# Machine-learning estimates for known or invented materials

Y4Al2S (C2/m)
functional: ML-r²SCAN
product of resistivity and electron mean free path along the least favourable axis: 42.5 ×10⁻¹⁶ Ω m²

MnGa9SiMoO (P63mc, #186)
functional: ML-r²SCAN
product of resistivity and electron mean free path along the least favourable axis: 40.1 ×10⁻¹⁶ Ω m²

Y3Pd2Au3 (P4/mmm, #123)
functional: ML-r²SCAN
product of resistivity and electron mean free path along the least favourable axis: 20.1 ×10⁻¹⁶ Ω m²

Ti4CSb (P2/c, #13)
functional: ML-r²SCAN
product of resistivity and electron mean free path along the least favourable axis: 33.2 ×10⁻¹⁶ Ω m²

NbPt6Cd (P4/mmm, #123)
functional: ML-r²SCAN
product of resistivity and electron mean free path along the least favourable axis: 21.0 ×10⁻¹⁶ Ω m²

TiSn2Sb (Pmmn)
functional: ML-r2SCAN+rVV10
product of resistivity and electron mean free path along the least favourable axis: 40.3 ×10⁻¹⁶ Ω m²

Y4SbTeSe2 (P2/m, #10)
functional: ML-r²SCAN
product of resistivity and electron mean free path along the least favourable axis: 29.9 ×10⁻¹⁶ Ω m²

HfZr2NiCu2Mn3 (Amm2)
functional: ML-r²SCAN
product of resistivity and electron mean free path along the least favourable axis: 39.7 ×10⁻¹⁶ Ω m²

PdSn4O3 (Pm)
functional: ML-r2SCAN+rVV10
product of resistivity and electron mean free path along the least favourable axis: 164 ×10⁻¹⁶ Ω m²

LiRh12Cu3 (P4/mmm, #123)
functional: ML-r²SCAN
product of resistivity and electron mean free path along the least favourable axis: 10.0 ×10⁻¹⁶ Ω m²

Sc2Ti2Nb7C5 (P6mm, #183)
functional: ML-r²SCAN
product of resistivity and electron mean free path along the least favourable axis: 35.8 ×10⁻¹⁶ Ω m²

ScY3Te4 (Cmmm, #65)
functional: ML-r2SCAN+rVV10
product of resistivity and electron mean free path along the least favourable axis: 14.5 ×10⁻¹⁶ Ω m²

Sr2AuAl3 (Cm, #8)
functional: ML-r²SCAN
product of resistivity and electron mean free path along the least favourable axis: 31.6 ×10⁻¹⁶ Ω m²

Ba3Sr9GaPtAu4 (Pm, #6)
functional: ML-r²SCAN
product of resistivity and electron mean free path along the least favourable axis: 62 ×10⁻¹⁶ Ω m²

Ba3Ga2SnSi (Cmc21, #36)
functional: ML-r²SCAN
product of resistivity and electron mean free path along the least favourable axis: 279 ×10⁻¹⁶ Ω m²

CaCu9Ga4 (I4/mcm, #140)
functional: ML-r²SCAN
product of resistivity and electron mean free path along the least favourable axis: 15.1 ×10⁻¹⁶ Ω m²

Sc4Co3Ni (P4/mmm, #123)
functional: ML-r²SCAN
product of resistivity and electron mean free path along the least favourable axis: 16.2 ×10⁻¹⁶ Ω m²

Y8In10CoRh (P-6m2, #187)
functional: ML-r²SCAN
product of resistivity and electron mean free path along the least favourable axis: 51 ×10⁻¹⁶ Ω m²

MgCoSn (P3m1, #156)
functional: ML-r²SCAN
product of resistivity and electron mean free path along the least favourable axis: 37.9 ×10⁻¹⁶ Ω m²

Sr4Mg3Ga2 (C2/m)
functional: ML-r²SCAN
product of resistivity and electron mean free path along the least favourable axis: 45.6 ×10⁻¹⁶ Ω m²

HoScAsN (R-3m)
functional: ML-r²SCAN
product of resistivity and electron mean free path along the least favourable axis: 156 ×10⁻¹⁶ Ω m²

La2ZnGeGa (P21/m, #11)
functional: ML-r²SCAN
product of resistivity and electron mean free path along the least favourable axis: 58 ×10⁻¹⁶ Ω m²

Zn6GaCo9Cu2Mo6 (R3m, #160)
functional: ML-r²SCAN
product of resistivity and electron mean free path along the least favourable axis: 52 ×10⁻¹⁶ Ω m²

La3Cu2Ge7 (Cmmm)
functional: ML-r²SCAN
product of resistivity and electron mean free path along the least favourable axis: 44.9 ×10⁻¹⁶ Ω m²

CaAuHf2 (I4/mmm, #139)
functional: ML-r2SCAN+rVV10
product of resistivity and electron mean free path along the least favourable axis: 47.4 ×10⁻¹⁶ Ω m²

CdFe10Pd (P-3m1, #164)
functional: ML-r²SCAN
product of resistivity and electron mean free path along the least favourable axis: 13.7 ×10⁻¹⁶ Ω m²

Ga6As3TeS2 (C2/m, #12)
functional: ML-r²SCAN
product of resistivity and electron mean free path along the least favourable axis: 108 ×10⁻¹⁶ Ω m²

Sr6RuAu (C2/m, #12)
functional: ML-r2SCAN+rVV10
product of resistivity and electron mean free path along the least favourable axis: 42.8 ×10⁻¹⁶ Ω m²

CoPdSb6 (C2/m)
functional: ML-r2SCAN+rVV10
product of resistivity and electron mean free path along the least favourable axis: 35.1 ×10⁻¹⁶ Ω m²

La6Y4Ni5Ag2Pt7 (Cmmm, #65)
functional: ML-r²SCAN
product of resistivity and electron mean free path along the least favourable axis: 35.7 ×10⁻¹⁶ Ω m²

GdRh2S2C (I4/mmm, #139)
functional: ML-r²SCAN
product of resistivity and electron mean free path along the least favourable axis: 31.0 ×10⁻¹⁶ Ω m²

Ba3Cu2Zn9 (Immm, #71)
functional: ML-r²SCAN
product of resistivity and electron mean free path along the least favourable axis: 28.5 ×10⁻¹⁶ Ω m²